Estimated by a model fitted to DFT

{"compound": "4H-SiC", "system": "Kᵢ–Oᵢ", "method": "ML-estimated HSE06", "binding energy of the complex for Kᵢ• + Oᵢ′′ -> (Kᵢ-Oᵢ)′ (> 0 is attractive) [eV]": 1.49}
{"compound": "MgO", "system": "Al_Mg–Clᵢ", "method": "ML-predicted HSE06", "binding energy of the complex for neutral pair from neutral constituents (> 0 is attractive) [eV]": 2.99}
{"compound": "zinc-blende SiGe", "space_group": "F-43m", "system": "P on Si's site next to interstitial Be, an ordered alloy", "method": "ML-HSE06", "binding energy of the complex for neutral pair from neutral constituents (> 0 is attractive) [eV]": 0.2}
{"compound": "theta-Al₂O₃", "system": "Hf_Al–Sn_Al", "method": "ML-HSE06", "binding energy of the complex for Hf_Al• + Sn_Al′ -> (Hf_Al-Sn_Al)× (> 0 is attractive) [eV]": 1.13}
{"compound": "monoclinic ZrO₂", "system": "C_O–Fe_Zr", "method": "ML-predicted HSE06", "binding energy of the complex for C_O••••• + Fe_Zr′ -> (C_O-Fe_Zr)•••• (> 0 is attractive) [eV]": 3.14}
{"compound": "rutile TiO₂", "space_group": "P4₂/mnm, tetragonal", "system": "Al_Ti–Si_O", "method": "estimated HSE06", "binding energy of the complex for Al_Ti′ + Si_O′ -> (Al_Ti-Si_O)′′ (> 0 is attractive) [eV]": 0.15}
{"compound": "2H-MoS2", "space_group": "P63/mmc", "system": "Se on S's site next to Sr on Mo's site", "method": "ML-estimated HSE06", "binding energy of the complex for Se_S× + Sr_Mo× -> (Se_S-Sr_Mo)× (> 0 is attractive) [eV]": 0.19}
{"compound": "alpha-quartz SiO₂", "system": "K_Si–Sn_Si", "method": "ML-HSE06", "binding energy of the complex for K_Si′′ + Sn_Si× -> (K_Si-Sn_Si)′′ (> 0 is attractive) [eV]": 0.42}
{"compound": "orthorhombic HfO₂", "space_group": "Pca2₁, orthorhombic", "system": "Be_Hf–Naᵢ", "method": "ML-predicted HSE06", "binding energy of the complex for Be_Hf× + Naᵢ• -> (Be_Hf-Naᵢ)• (> 0 is attractive) [eV]": 1.17}
{"compound": "HfSiO4", "space_group": "I41/amd", "system": "In on Si's site next to Si on Hf's site", "method": "estimated HSE06", "binding energy of the complex for neutral pair from neutral constituents (> 0 is attractive) [eV]": 1.32}
{"compound": "2H-WS2", "space_group": "P63/mmc", "system": "As on S's site next to Re on W's site", "method": "ML-estimated HSE06", "binding energy of the complex for As_S′ + Re_W• -> (As_S-Re_W)× (> 0 is attractive) [eV]": 0.67}
{"compound": "monoclinic ZnGaInO₄", "space_group": "P2/m, monoclinic", "system": "Al_Zn–Mn_Ga, ordered alloy structure", "method": "ML-predicted HSE06", "binding energy of the complex for Al_Zn• + Mn_Ga•• -> (Al_Zn-Mn_Ga)••• (> 0 is attractive) [eV]": -0.65}
{"compound": "Si", "system": "Te_Si–Crᵢ", "method": "ML-predicted HSE06", "binding energy of the complex for neutral pair from neutral constituents (> 0 is attractive) [eV]": 0.75}
{"compound": "hexagonal La₂O₃", "space_group": "P3̄m1, trigonal", "system": "Ge_La–Cuᵢ", "method": "ML-HSE06", "binding energy of the complex for Ge_La′′′ + Cuᵢ× -> (Ge_La-Cuᵢ)′′′ (> 0 is attractive) [eV]": 1.28}
{"compound": "cubic In₂O₃", "system": "Be_In–Oᵢ", "method": "ML-estimated HSE06", "binding energy of the complex for Be_In′ + Oᵢ× -> (Be_In-Oᵢ)′ (> 0 is attractive) [eV]": 0.8}
{"compound": "hexagonal BN", "system": "Nb_B–Fᵢ", "method": "surrogate HSE06", "binding energy of the complex for Nb_B× + Fᵢ′ -> (Nb_B-Fᵢ)′ (> 0 is attractive) [eV]": 1.49}